Surrogate-model predictions

tetragonal TiSrO₃ (#140), Fe replacing Ti adjacent to Sb replacing Sr (Fe_{Ti}–Sb_{Sr}) / surrogate HSE06 / association energy for neutral defects (positive if bound) 2.52 eV
monoclinic ZrO₂, Cd replacing Zr adjacent to Zn replacing Zr (Cd_{Zr}–Zn_{Zr}) / estimated HSE06 / association energy for (Cd_{Zr}–Zn_{Zr})′ from Cd_{Zr}′ + Zn_{Zr}× (positive if bound) 1.06 eV
rutile GeO2 (P42/mnm), Al on Ge's site next to interstitial Cr / estimated HSE06 / association energy for (Al_{Ge}–Crᵢ)× from Al_{Ge}′ + Crᵢ• (positive if bound) 0.66 eV
hexagonal La2O3 (P-3m1), C on O's site next to Si on La's site / ML-estimated HSE06 / association energy for Fermi energy at mid-gap (positive if bound) 1.66 eV
cuprite Cu₂O, La replacing Cu adjacent to Mg replacing Cu (La_{Cu}–Mg_{Cu}) / ML-estimated HSE06 / association energy for Fermi energy at mid-gap (positive if bound) -0.03 eV
monoclinic Ga₂O₃, Si replacing Ga adjacent to the Cl interstitial (Si_{Ga}–Clᵢ) / estimated HSE06 / association energy for (Si_{Ga}–Clᵢ)× from Si_{Ga}• + Clᵢ′ (positive if bound) 0.52 eV
beta-Si3N4 (P63/m), Si on N's site next to Sr on Si's site / ML-HSE06 / association energy for Fermi energy at the valence band edge (positive if bound) 5.74 eV
alpha-quartz SiO₂, Na replacing Si adjacent to the H interstitial (Na_{Si}–Hᵢ) / ML-predicted HSE06 / association energy for (Na_{Si}–Hᵢ)′′ from Na_{Si}′′′ + Hᵢ• (positive if bound) 4.21 eV
bixbyite In₂O₃ (#206), Hf replacing In adjacent to Se replacing O (Hf_{In}–Se_{O}) / ML-estimated HSE06 / association energy for (Hf_{In}–Se_{O})••••••• from Hf_{In}• + Se_{O}•••••• (positive if bound) -1.7 eV
CdTe, I replacing Te adjacent to Sb replacing Cd (I_{Te}–Sb_{Cd}) / ML-HSE06 / association energy for neutral defects (positive if bound) 0.06 eV
Si, Cl interstitial adjacent to the F interstitial (Clᵢ–Fᵢ) / ML-HSE06 / association energy for Fermi energy at the valence band edge (positive if bound) 0.17 eV
zinc-blende SiGe (F-43m), P on Si's site next to interstitial Cu, an ordered alloy / surrogate HSE06 / association energy for (P_{Si}–Cuᵢ)× from P_{Si}• + Cuᵢ′ (positive if bound) 0.61 eV
zircon (ZrSiO₄), Al replacing Zr adjacent to the Ni interstitial (Al_{Zr}–Niᵢ) / surrogate HSE06 / association energy for (Al_{Zr}–Niᵢ)•• from Al_{Zr}× + Niᵢ•• (positive if bound) 1.98 eV
anatase TiO₂, In replacing Ti adjacent to N replacing O (In_{Ti}–N_{O}) / surrogate HSE06 / association energy for (In_{Ti}–N_{O})•••• from In_{Ti}′ + N_{O}••••• (positive if bound) 0.67 eV
beta-SiC, B replacing Si adjacent to the O interstitial (B_{Si}–Oᵢ) / ML-HSE06 / association energy for Fermi energy at the conduction band edge (positive if bound) 0.77 eV
2H-WSe₂ (#194), Te replacing Se adjacent to a W-site vacancy (Te_{Se}–V_{W}) / estimated HSE06 / association energy for Fermi energy at mid-gap (positive if bound) 0.58 eV